{"formula": "Be2BrCl3", "sg": "R-3m", "case": "beryllium interstitial, growth conditions giving the lowest defect formation energy", "xc": "ML-r²SCAN+rVV10 with HSE06 band edges", "remark": "further charges may be stable", "formation energy with the Fermi level at midgap [eV]": 2.77}
{"formula": "Zr2MnAg4S7", "sg": "C2/m", "case": "300 K", "xc": "ML-r2SCAN", "lattice thermal conductivity κ_pure of isotopically pure material [W m-1 K-1]": 0.63}
{"formula": "amorphous germanium-antimony-selenium-sulfur (54 at.% Ge, 12 at.% Sb, 13 at.% Se and 21 at.% S)", "xc": "ML-r2SCAN", "remark": "a learned potential made the glass", "static dielectric constant": 22.5}
{"formula": "Cs2Ti(IO3)6", "sg": "R-3", "xc": "ML-r2SCAN", "remark": "without LO-TO splitting", "highest-frequency Γ mode without LO–TO splitting [1/cm]": 850}
{"formula": "ZrFe3", "sg": "Pmmn", "case": "(001) surface plane", "xc": "ML-PBEsol", "vacuum work function [eV]": 4.21}
{"formula": "In(101)/B-ended ScB2(11−21) (aluminium diboride structure)", "xc": "ML-r²SCAN+rVV10", "remark": "this method failed a lab check", "interfacial work of separation [J m-2]": 1.95}
{"formula": "Bi2O3(010) [P2_1/c] covered by Sc2C(01-11) [P-3m1]", "xc": "ML-r²SCAN+rVV10 with HSE06 band edges", "remark": "this method failed a lab check", "ΦBn [eV]": 0.79}
{"formula": "Hf2TaAlMo5N8", "sg": "C2/m", "xc": "ML-PBEsol", "shear modulus of elasticity [GPa]": 164}
{"formula": "YPt4Al", "sg": "I4/mmm", "xc": "ML-r2SCAN", "compression modulus [GPa]": 186}
{"formula": "film of Zr(10-10) [P6_3/mmc] on AlPO4(0001) [P3_121]", "xc": "ML-r²SCAN+rVV10", "remark": "this method failed a lab check", "interfacial work of separation [J m-2]": 2.81}
{"formula": "Sc5SiSe5", "sg": "Cm", "xc": "ML-r²SCAN+rVV10", "E_f [eV/atom]": -1.75}
{"formula": "MgF4", "sg": "R-3m", "xc": "ML-r²SCAN+U", "E_f [eV/atom]": -2.12}
{"formula": "Sr3Ca3MnF17", "sg": "P-1", "case": "at 300 K", "xc": "ML-r²SCAN+U", "lattice thermal conductivity κ_pure of isotopically pure material [W m-1 K-1]": 1.40}
{"formula": "LaIr2–Ge(110) interface", "xc": "ML-r2SCAN", "interface energy [J m-2]": 0.11}
{"formula": "amorphous Al17.3B13Bi5.9Si3.1O60.6", "xc": "ML-r²SCAN+rVV10", "remark": "a learned potential made the glass", "tensile modulus [GPa]": 76}
{"formula": "amorphous Si29Hf4.3O66.7", "xc": "ML-r²SCAN with HSE06's shift", "remark": "a learned potential made the glass; this method failed a lab check", "predicted Tauc gap [eV]": 6.60}
{"formula": "RbK2CuSn3Si", "sg": "P2_12_12_1", "case": "(001) surface plane", "xc": "ML-r2SCAN", "VBM depth below vacuum [eV]": 2.53}
{"formula": "SiC", "sg": "P3m1", "case": "bismuth substitutional on silicon", "xc": "an ML model of the study of a defect (r²SCAN, against HSE06's band edges)", "remark": "further charges may be stable", "defect formation energy (DFE) with EF at the center of the band gap, under defect-favoring growth conditions [eV]": 5.22}
{"formula": "WNi2RhPt2", "sg": "Pmc2_1", "xc": "ML-r2SCAN", "predicted band-gap energy [eV]": 0.00}
{"formula": "La2HoZr3Si6Pt8", "sg": "P3m1", "xc": "ML-r2SCAN", "shear modulus of elasticity [GPa]": 64}
{"formula": "Pb(111)/LiYF4(112) (scheelite structure)", "xc": "ML-r²SCAN+rVV10", "remark": "this method failed a lab check", "interfacial work of separation [J m-2]": 0.26}
{"formula": "Sc3Ti4P2Sb10", "sg": "Pc", "xc": "ML-PBEsol", "bulk resistivity at room temperature [μΩ·cm]": 56}
{"formula": "Y5NiS4", "sg": "I4/m", "case": "(100) surface plane", "xc": "ML-r²SCAN+D4", "surface energy per unit area [J m-2]": 1.03}
{"formula": "Sc3SiIn", "sg": "Cmcm", "case": "(100) surface", "xc": "ML-r2SCAN", "surface energy per unit area [J m-2]": 1.32}